These calculated values have been blurred a little, so none is exact.

In this work, the segregation energy (from the interior of Si) for a substitutional Pb impurity (Ge or Si site) at the Ge-on-Si(110) interface (1.59×10¹⁴ per cm²) at the approximate r2SCAN level is about -0.03 eV.
Using approximate HSE06, we find that the partition energy (inside In0.5Al0.5As less inside InP) for Sc substituting for Al or In at the In0.5Al0.5As/InP(001) interface (1.43×10¹⁴ per cm²) is about 0.2 eV.
Within approximate r2SCAN, the unrelaxed work of separation for a Ga3Al electrode on HfO2 (remark: a learned potential made the glass) comes to 1.88 J/m².
Using approximate HSE06, we find that the transition level above valence band (+1/0) for the Si(i)–Pt(Si) center in diamond cubic Si (remark: Pt_Si–Si_i(+1) has rearranged away from the named sites; Pt_Si–Si_i(0) has rearranged away from the named sites) is 0.5 eV.
Next is Te in place of Ge or Si at the interface of Si0.75Ge0.25 on Si(110) (1.19×10¹⁴ per cm²) (remark: the alloy is an ordered stand-in), where approximate r2SCAN puts the energy relative to the main interface site (in place of Si, in the interior of Si0.75Ge0.25) at 0.1 eV.
Approximate HSE06 puts the binding energy (positive if they attract) (between neutral defects) for the Zn(Al)–Zn(Al) center in w-AlN at -0.1 eV.
Estimated transition level above valence band (+1/0) for the Mo(In)–C(O) center in bixbyite In2O3 (Ia-3, cubic) (remark: a level of C_O–Mo_In may be missing; at or just beyond a band edge in HSE06) (approximate r2SCAN): about 2.21 eV.
Question: For O on C's site next to P on Si's site in 3C-SiC (F-43m), what is the transition level above valence band (+3/+2) in approximate HSE06? Answer: about 0.54 eV.
According to approximate r2SCAN+rVV10 with HSE06 band edges, the hole barrier from the lower sheet into the upper for an InOBr/MgCl2 van der Waals heterostructure (remark: this method failed a lab check: barrier for holes) equals -1.21 eV.
This section concerns the Li(i)–Si(Ge) center in diamond-cubic Ge (Fd-3m, cubic), whose binding energy (positive if they attract) (between neutral defects) in approximate HSE06 is about -0.17 eV.
